Surrogate-model predictions for real and hypothetical materials:

ML-r2SCAN+U+rVV10 run on BaOCl (Pmmn) finished: max. phonon frequency = 863 1/cm
ML-r²SCAN run on Sr5Ca2Ga2Sb2Ir5 (Immm) finished: interband contribution to ε2 at 3 eV = 9.6